MgZn3O4 (Cm), rhenium on the zinc site (Re_Zn), optimal growth conditions for forming the defect by ML-r2SCAN with HSE06 band edges (remark: further charges may be stable) -> midgap formation energy 0.92 eV
bilayer of CdCl2 by ML-r2SCAN+rVV10 (remark: this method failed a lab check) -> energy per unit area required to separate the layers 0.181 J/m^2
N18F16 (P-1) by ML-r2SCAN+rVV10 -> predicted energy band gap 2.61 eV
Li2Zn3S4 (P-42m) by ML-HSEsol -> εs 8.4